{"compound": "amorphous Zn55In31Sn14 oxide", "method": "ML-r2SCAN", "remark": "a learned potential made the glass", "DC dielectric constant": 14.7}
{"compound": "amorphous Si65Hf35 oxynitride with 36% N", "method": "ML-r2SCAN", "remark": "a learned potential made the glass", "DC dielectric constant": 10.1}
{"compound": "amorphous Ge0.5Zr0.5O2", "method": "ML-r2SCAN", "remark": "a learned potential made the glass", "DC dielectric constant": 13.7}
{"compound": "amorphous HfO2-Sc2O3-Al2O3 (24.3 mol% Sc2O3 and 22.8 mol% Al2O3, balance HfO2)", "method": "ML-r2SCAN", "remark": "a learned potential made the glass", "DC dielectric constant": 16.4}
{"compound": "amorphous Li2O-HfO2 (37.9 mol% Li2O, balance HfO2)", "method": "ML-r2SCAN", "remark": "a learned potential made the glass", "DC dielectric constant": 14.8}
{"compound": "amorphous B2O3-Y2O3-TiO2 (38.1 mol% B2O3 and 20.6 mol% Y2O3, balance TiO2)", "method": "ML-r2SCAN", "remark": "a learned potential made the glass", "DC dielectric constant": 12.7}
{"compound": "amorphous Hf0.69B0.31O1.71N0.09", "method": "ML-r2SCAN", "remark": "a learned potential made the glass", "DC dielectric constant": 14.7}
{"compound": "amorphous Nb2O5-WO3-ZrO2-TiO2 (28.6 mol% ZrO2, 19 mol% Nb2O5 and 17.9 mol% TiO2, balance WO3)", "method": "ML-r2SCAN", "remark": "a learned potential made the glass", "DC dielectric constant": 16.9}
{"compound": "amorphous Ga2O3-Al2O3-In2O3-SiO2 (26.9 mol% Al2O3, 19.4 mol% In2O3 and 14.8 mol% SiO2, balance Ga2O3)", "method": "ML-r2SCAN", "remark": "a learned potential made the glass", "DC dielectric constant": 10.7}
{"compound": "amorphous H40N28Si25Sr7 (density 2.419 g/cm³)", "method": "ML-r2SCAN", "remark": "a learned potential made the glass", "DC dielectric constant": 8.1}
{"compound": "amorphous WO3/In2O3-doped ZnO (8.6 mol% WO3 and 8.1 mol% In2O3)", "method": "ML-r2SCAN", "remark": "a learned potential made the glass", "DC dielectric constant": 14.8}
{"compound": "amorphous P2O5/In2O3/BaO-doped SnO2 (8.5 mol% P2O5, 5.1 mol% In2O3 and 3.4 mol% BaO)", "method": "ML-r2SCAN", "remark": "a learned potential made the glass", "DC dielectric constant": 12.9}
{"compound": "amorphous Ge31S27Se24Sb18", "method": "ML-r2SCAN", "remark": "a learned potential made the glass", "DC dielectric constant": 18.3}
{"compound": "amorphous MgO-HfO2-ZrO2 (33 mol% HfO2 and 24 mol% ZrO2, balance MgO)", "method": "ML-r2SCAN", "remark": "a learned potential made the glass", "DC dielectric constant": 17.5}
{"compound": "amorphous Se69As16Te15", "method": "ML-r2SCAN", "remark": "a learned potential made the glass", "DC dielectric constant": 13.5}
{"compound": "amorphous TiO2-SnO2-Ga2O3 (36.2 mol% SnO2 and 13 mol% Ga2O3, balance TiO2)", "method": "ML-r2SCAN", "remark": "a learned potential made the glass", "DC dielectric constant": 18.2}
{"compound": "amorphous ZnO-TiO2-SnO2-Ga2O3 (17.6 mol% TiO2, 16.6 mol% SnO2 and 3.6 mol% Ga2O3, balance ZnO)", "method": "ML-r2SCAN", "remark": "a learned potential made the glass", "DC dielectric constant": 15.9}
{"compound": "amorphous Al2O3-TiO2-P2O5 (31.2 mol% Al2O3 and 10.6 mol% P2O5, balance TiO2)", "method": "ML-r2SCAN", "remark": "a learned potential made the glass", "DC dielectric constant": 12.6}
{"compound": "amorphous WO3-TiO2-La2O3-Nb2O5 (41.8 mol% TiO2, 7.3 mol% La2O3 and 5.6 mol% Nb2O5, balance WO3)", "method": "ML-r2SCAN", "remark": "a learned potential made the glass", "DC dielectric constant": 17.8}
{"compound": "amorphous Al42Si38Hf20 oxynitride with 50% N", "method": "ML-r2SCAN", "remark": "a learned potential made the glass", "DC dielectric constant": 11.1}
{"compound": "amorphous Zr0.75Ti0.14Hf0.11O2", "method": "ML-r2SCAN", "remark": "a learned potential made the glass", "DC dielectric constant": 24.0}
{"compound": "amorphous Zr0.87La0.13O0.99N0.63", "method": "ML-r2SCAN", "remark": "a learned potential made the glass", "DC dielectric constant": 28.3}
{"compound": "amorphous Zr0.86Hf0.14O0.46N1.03", "method": "ML-r2SCAN", "remark": "a learned potential made the glass", "DC dielectric constant": 30.2}
{"compound": "amorphous La0.97Sc0.03O1.11N0.26", "method": "ML-r2SCAN", "remark": "a learned potential made the glass", "DC dielectric constant": 27.3}
{"compound": "amorphous SiO2-P2O5-ZrO2 (14.6 mol% ZrO2 and 12.4 mol% P2O5, balance SiO2)", "method": "ML-r2SCAN", "remark": "a learned potential made the glass", "DC dielectric constant": 4.97}
{"compound": "amorphous Al35Si29K26B10 oxide", "method": "ML-r2SCAN", "remark": "a learned potential made the glass", "DC dielectric constant": 5.93}
{"compound": "amorphous Si0.64C0.1N0.26 (density 2.551 g/cm³)", "method": "ML-r2SCAN", "remark": "a learned potential made the glass", "DC dielectric constant": 14.1}
{"compound": "amorphous Ta2O5-doped TiO2 (19.8 mol% Ta2O5)", "method": "ML-r2SCAN", "remark": "a learned potential made the glass", "DC dielectric constant": 26.2}
{"compound": "amorphous Ge31Zn9Te43Se17", "method": "ML-r2SCAN", "remark": "a learned potential made the glass", "DC dielectric constant": 20.5}
{"compound": "amorphous Si55B36Hf9 oxynitride with 12% N", "method": "ML-r2SCAN", "remark": "a learned potential made the glass", "DC dielectric constant": 4.85}
{"compound": "amorphous Ta2O5-doped SrO (19 mol% Ta2O5)", "method": "ML-r2SCAN", "remark": "a learned potential made the glass", "DC dielectric constant": 13.8}
{"compound": "amorphous Fe90Si10 oxynitride with 12% N", "method": "ML-r2SCAN", "remark": "a learned potential made the glass", "DC dielectric constant": 14.0}